Estimates for ideal, clean interfaces

TiSi2(021) (Cmcm)/ZrW2(110) stack | ML-r²SCAN+rVV10 | ideal work of separation 4.67 J/m2
TiSb2(110)/Pd(110) stack | ML-r²SCAN+rVV10 | ideal work of separation 3.55 J/m2
Os(0001) on Mo-ended MoB2(0001) (rhombohedral MoB2 structure) | ML-r²SCAN+rVV10 (remark: this method has passed no lab check, and failed one on pairs that react) | ideal work of separation 5.66 J/m2
Co2MnSn(110)/PtSi(101) stack | ML-r²SCAN+rVV10 | ideal work of separation 3.06 J/m2
NbTe2(20-1)/Cu2WS4(001) stack | ML-r²SCAN+rVV10 (remark: this method failed a lab check: work of separation) | ideal work of separation 0.25 J/m2
Pt(001)/β-NaFeO2-structured LiGaO2(010) stack | ML-r²SCAN+rVV10 (remark: this method failed a lab check: a work of adhesion's change between two substrates) | ideal work of separation 1.69 J/m2
NbIr3(100)/TiB2(0001) stack | ML-r²SCAN+rVV10 | ideal work of separation 7.19 J/m2
LaN(100)/AlInP2(112) [zincblende (110)] stack | ML-r²SCAN+rVV10 | ideal work of separation 0.72 J/m2